compound  space group  theory  result
tetragonal BaZn2CrCu5O9  P4/nmm, No. 129  ML-r²SCAN  electronic part of the relative permittivity (εel) 6.0
monoclinic Ru2PoO6  C2, No. 5  ML-r²SCANh  electronic part of the relative permittivity (εel) 12
tetragonal BeRh2Au2F14  I41md, No. 109  ML-r²SCAN and HSE06  electronic part of the relative permittivity (εel) 3.1
monoclinic Ca4TiAlN5  C2/m, No. 12  ML-r²SCAN  electronic part of the relative permittivity (εel) 5.6
Na5MoO6  C2  ML-PBEsol+U  electronic part of the relative permittivity (εel) 3.7
Na2Ag2BAs3S6  C2/m  ML-r²SCAN  ε∞ (r2SCAN) 6.1
tetragonal Na2ZnBr4  P4/mmm, No. 123  ML-HSE06  electronic part of the relative permittivity (εel) 2.9
La2Hf2O5S2  I4/mmm  ML-r²SCAN  electronic part of the relative permittivity (εel) 4.8
lithium tungstate-II  -  ML-HSE06  electronic part of the relative permittivity (εel) 3.1
LiLa3CdO6  R-3c  ML-r²SCANh  electronic part of the relative permittivity (εel) 4.2
triclinic TiNbNi2F12  P-1, No. 2  ML-HSE06  electronic part of the relative permittivity (εel) 2.4
monoclinic Ba2Ge2Sb3P  C2, No. 5  ML-r²SCAN  ε∞ (r2SCAN) 13
monoclinic La2CuS4  P21/c, No. 14  ML-r²SCAN  electronic part of the relative permittivity (εel) 7.6
AmLuCoAlO6  I41/a  ML-HSE06  electronic part of the relative permittivity (εel) 4.7
triclinic Cs3BaI5  P1, No. 1  ML-r²SCAN  electronic part of the relative permittivity (εel) 3.0
orthorhombic Ca3PtSb2  Pnma, No. 62  ML-HSE06  electronic part of the relative permittivity (εel) 12